Within ML-r²SCAN+rVV10, zirconium nitride chloride monolayer on a cobalt disilicide (111) electrode is found to have a Wad (unrelaxed) of 0.27 J m-2. Within ML-r²SCAN+rVV10, a-Si0.9Al0.1O1.7N0.17 (remark: a learned potential made the glass) is found to have a density of 2.34 g/cc. A Cu monovacancy (V_Cu) in InCu2SiSe2S2 (C2, #5) was studied in ML-r²SCAN with HSE06 band edges (remark: further charges may be stable), where its (0/-1) thermodynamic transition level above the valence band edge equals 0.08 eV. Within an ML model of a learned potential, a-S57Sb43 is found to have a density of 4.10 g/cc. Within ML-DFT (r2SCAN), the (111) surface of BaCrCoSi2 (P4/nmm) is found to have a specific surface energy of 0.89 J m-2. Within ML-r²SCAN+rVV10 with HSE06 band edges, ruthenium diantimonide (101) contacted by tantalum carbide (100) (remark: this method failed a lab check) is found to have an electron Schottky barrier of 0.34 eV. Within ML-r²SCAN+rVV10, a-WO3-Ta2O5 (molar ratio 91.3:8.7) (remark: a learned potential made the glass) is found to have a density of 5.59 g/cc. SrLa2PbO5 (P1) was studied in ML-r²SCAN+rVV10, where its shear modulus of elasticity equals 34.2 GPa. Within ML-HSE06+D3, Cr2Sr3S6 (R-3c, #167) is found to have a predicted Eg of 2.32 eV. Within ML-DFT (r2SCAN), TcGa6InSi8O28 (P1, #1) is found to have a predicted Eg of 1.31 eV. Fm-3m SnF3(110) on P21 HfZrO4(10-2) [ferroelectric hafnia (210)] was studied in ML-r²SCAN+rVV10 (remark: this method failed a lab check), where its separation work equals 1.30 J m-2. Within ML-DFT (r2SCAN), AuRu5La6 (Immm, #71) is found to have a bulk elastic modulus of 88 GPa.